ML-HSE predicts that Ge₂PdO₆ (Pbcn, #60) has an estimated least direct gap of 2.8 eV.
ML-r²SCAN predicts that Cs3Ca2CdF9 (P-3m1) has an estimated least direct gap of 6.5 eV.
ML-HSE predicts that KPu₃FeF₁₄ (P2₁, #4) has an estimated least direct gap of 2.0 eV.
ML-r²SCAN gives SrZn₂(BO₃)₂ (Pccn, #56) an estimated least direct gap of 3.8 eV.
ML-HSE gives Cs₂RbLuAs₂ (Ibam, #72) an estimated least direct gap of 1.7 eV.
ML-r2SCAN+U+rVV10 predicts that Cr₂GeSb₃Pd₂O₁₁F (P1, #1) has an estimated least direct gap of 1.0 eV.
ML-HSE predicts that Cs2ZnF2Te (P4/mmm) has an estimated least direct gap of 2.4 eV.
ML-r2SCAN+U predicts that KMn₂FeO₆ (C2/m, #12) has an estimated least direct gap of 2.0 eV.
ML-r2SCANh gives YCu₃Br₆ (Pm, #6) an estimated least direct gap of 3.0 eV.
ML-r2SCAN+rVV10 predicts that NbSn₃IO₆ (P1, #1) has an estimated least direct gap of 1.6 eV.
ML-r2SCAN+rVV10 gives C₆H₁₄N₈NiO₂ (P2₁/c, #14) an estimated least direct gap of 1.8 eV.
ML-r²SCAN predicts that Li₃CdSbO₅ (P3̄m1, #164) has an estimated least direct gap of 2.9 eV.
ML-GW (G0W0@r2SCAN) gives Na₂ThAs₂ (P3̄m1, #164) an estimated least direct gap of 2.3 eV.
ML-r²SCAN gives ScSi₃N₅ (P2₁2₁2₁, #19) an estimated least direct gap of 3.5 eV.
ML-r2SCAN+U gives Sr₂W₃O₈ (Cm, #8) an estimated least direct gap of 1.9 eV.
ML-r2SCAN+U+rVV10 gives KP3Pb6O17 (C2/m) an estimated least direct gap of 3.7 eV.
ML-HSE gives monoclinic Rb₂KInF₆ an estimated least direct gap of 7.9 eV.
ML-r2SCAN+rVV10 gives Cs₂MnHfS₄ (Pmn2₁, #31) an estimated least direct gap of 2.6 eV.
ML-HSE predicts that Ge₄Te₃Se (P1̄, #2) has an estimated least direct gap of 0.8 eV.
ML-HSE gives Cs₂Na₅Ag₅F₁₂ (C2/c, #15) an estimated least direct gap of 3.6 eV.
ML-r2SCAN+rVV10 gives C₅H₇N₃ORe₂ (P1̄, #2) an estimated least direct gap of 2.2 eV.
ML-HSE predicts that CuCs₅O₈ (I4̄m2, #119) has an estimated least direct gap of 2.1 eV.
ML-r2SCAN+rVV10 predicts that Cs₉Rb₁₄ZrCd₇Br₄Cl₃₇ (P1̄, #2) has an estimated least direct gap of 3.6 eV.
ML-r²SCAN gives NaLiZrSe3 (P4/mbm) an estimated least direct gap of 0.9 eV.